Formula, Symmetry, System, Method, Ionization potential (IP) [eV]
As2S3, "P2_1/c, no. 14", (010) face, ML-r2SCAN+rVV10, 6.00
Ca2OBr2, "Ibam, no. 72", (010) face, ML-DFT (r2SCAN), 6.00
Rb2MoO6Se, "Pnma, no. 62", (001) face, ML-DFT (r2SCAN), 5.84
benitoite-type TlGe3TaO9, -, (11-24) face, ML-DFT (r2SCAN), 6.41
Lu6TeO12, "R-3, no. 148", (0001) face, ML-DFT (r2SCAN), 6.30
CdAl5KP4Se3, "I-4, no. 82", (110) face, ML-DFT (r2SCAN), 5.37
Cu2GaAlTe4, I-4, (100) surface, ML-r2SCAN+rVV10, 4.90
Nb2Ti24O53, "C2, no. 5", (110) face, ML-DFT (r2SCAN), 7.28
Mo2MnS4, "C2/m, no. 12", (401) face, ML-r2SCAN+rVV10, 5.05
RuSeS, P-1, (010) surface, ML-DFT (r2SCAN), 5.05
Sr2Ge, Pnma, (001) surface, ML-DFT (r2SCAN), 2.39
FeF3, "R-3c, no. 167", (01-12) face, ML-DFT (r2SCAN), 9.36
BiInO3, "P6_322, no. 182", (10-12) face, ML-DFT (r2SCAN), 5.64
MoPO4·H2O, "C2/c, no. 15", (010) face, ML-DFT (r2SCAN), 5.52
Sr2CrO3Cl, P4/nmm, (111) surface, ML-DFT (r2SCAN), 3.37
ZrScYO5, "P1, no. 1", (210) face, ML-DFT (r2SCAN), 6.13
C13H12ClNO3S, "P-1, no. 2", (01-1) face, ML-DFT (r2SCAN), 5.70
Be2SiS4, "I-42m, no. 121", (101) face, ML-r2SCAN+rVV10, 6.71
Ni2BaK2TeO9, "P6_3/mmc, no. 194", (10-10) face, ML-r2SCAN+U, 4.37
SrB4O7, "C2/c, no. 15", (11-2) face, ML-r2SCAN+rVV10, 6.66
ThRbSe2F, "P2_1/m, no. 11", (010) face, ML-r2SCAN+rVV10, 4.83
BaMgSiS4, P21/m, (101) surface, ML-r2SCAN+rVV10, 5.39
TaAlSr2N4, "Pc, no. 7", (010) face, ML-DFT (r2SCAN), 3.03
Li3BP2O8, "P-1, no. 2", (11-1) face, ML-DFT (r2SCAN), 6.97